Machine-learning estimates, not calculations

Task: estimate the estimated r2SCAN+rVV10 result for a film of tetragonal Ba2Nb5O9(001) on cubic MgAg(110).
Answer: separation work 1.23 J/m2